Task: estimate the ML-r2SCAN meta-GGA result for an isolated Ba impurity in Cu.
Answer: solution energy relative to the elemental solute 4.31 eV

Q: What does ML-r2SCAN meta-GGA give for a (131)-oriented Ti₃VSi₃Ni₂₀Ge surface (#65)?
A: The work function is 4.85 eV.

Q: What does ML-r2SCAN meta-GGA give for TaAl₂₈ (#217)?
A: The B_0 is 91 GPa.

Q: What does ML-r2SCAN meta-GGA give for Re₂O₇ (#11) (at 300 kelvin)?
A: The κ_lat without phonon-isotope scattering is 1.89 W/m-K.